Estimated by a model fitted to DFT

* Fd-3m lutetium titanate (100) covered by Fm-3m neodymium antimonide (100): ML-predicted r²SCAN+rVV10 (remark: this method failed a lab check: work of separation) separation work 1.07 J/m^2
* Pm-3m barium stannate (110) covered by P4/mmm platinum manganese (001): ML-predicted r²SCAN+rVV10 (remark: this method failed a lab check: work of separation) separation work 2.29 J/m^2
* ruthenium(0001) on top of tellurium dioxide (101) (paratellurite type): ML-predicted r²SCAN+rVV10 (remark: this method failed a lab check: a work of adhesion's change between two substrates) ideal work of separation (W_sep) 1.39 J/m^2
* Pm-3n V3Ge(111) covered by Fm-3m Co2MnGa(111): ML-predicted r²SCAN+rVV10 separation work 5.64 J/m^2
* Fm-3m rubidium telluride (111) covered by Pm-3m Ni3Ge(111): ML-predicted r²SCAN+rVV10 (remark: this method failed a lab check: work of separation) separation work 0.67 J/m^2
* P-6m2 tungsten mononitride (0001) covered by Im-3m sodium(110): ML-predicted r²SCAN+rVV10 separation work 2.86 J/m^2
* P-3m1 magnesium bromide (0001) covered by Cc copper germanium selenide (010): ML-predicted r²SCAN+rVV10 separation work 0.16 J/m^2
* Fm-3m lead selenide (100) covered by I-42d zinc tin antimonide (100): ML-predicted r²SCAN+rVV10 separation work 0.32 J/m^2
* P4/mbm Hf3Si2(100) on P42/mnm ZnF2(100): ML-predicted r²SCAN+rVV10 (remark: this method failed a lab check: work of separation) separation work 1.91 J/m^2
* Pm-3m SrMg(100) covered by Pm-3m LaZn(110): ML-predicted r²SCAN+rVV10 separation work 1.49 J/m^2
* I41/amd calcium chromate (100) covered by Fm-3m rubidium hexachlorotellurate (111): ML-predicted r²SCAN+rVV10 separation work 0.44 J/m^2
* F-43m LiAlGe(110) covered by F-43m cadmium sulfide (110): ML-predicted r²SCAN+rVV10 separation work 1.58 J/m^2
* P-3m1 magnesium bromide (0001) covered by C2/m Gd3BiO3(001): ML-predicted r²SCAN+rVV10 separation work 0.38 J/m^2
* P2/c zinc tungstate (010) covered by P4/mmm PdHg(101): ML-predicted r²SCAN+rVV10 (remark: this method failed a lab check: work of separation) separation work 0.57 J/m^2
* Fm-3m potassium hydride (100) covered by Cmcm zirconium disilicide (010): ML-predicted r²SCAN+rVV10 (remark: this method failed a lab check: work of separation) separation work 0.73 J/m^2
* F-43m SiGe(110) covered by Pm-3m Pd3Sn(110): ML-predicted r²SCAN+rVV10 (remark: this method failed a lab check: work of separation) separation work 3.05 J/m^2